{"formula": "monolayer WSSe (S side down) on AuIn2(111)", "xc": "ML-r²SCAN+rVV10", "Wad (unrelaxed) [J/m2]": 0.42}